Predictions of a model fitted to DFT for materials that may not exist:

Calculations on Li₈SrAl₄ (space group I4/mmm) with ML-DFT-r2SCAN yield a sunlight absorbed by an opaque piece of 35.1 %.
Calculations on Ag₃AlBi₂ (space group Pm) with ML-DFT-r2SCAN yield a sunlight absorbed by an opaque piece of 30.0 %.
With ML-DFT-r2SCAN, we obtain for Mo5Cd3Se (space group P63/mcm) a sunlight absorbed by an opaque piece of 42.8 %.
Calculations on Tm₆V₂As₄WC₂ (space group P4mm) with ML-DFT-r2SCAN yield a sunlight absorbed by an opaque piece of 55.5 %.
With ML-DFT-r2SCAN, we obtain for Pt₂AgBe₃ (space group P4/mmm) a sunlight absorbed by an opaque piece of 33.3 %.
With ML-DFT-r2SCAN, we obtain for MnCoIrCu (space group F4̄3m) a sunlight absorbed by an opaque piece of 36.7 %.
Calculations on CaMgZn₂Ga₂ (space group Imm2) with ML-DFT-r2SCAN yield a sunlight absorbed by an opaque piece of 37.8 %.
With ML-DFT-r2SCAN, we obtain for Nb₂Ru₁₂As₇ (space group P6̄) a sunlight absorbed by an opaque piece of 42.1 %.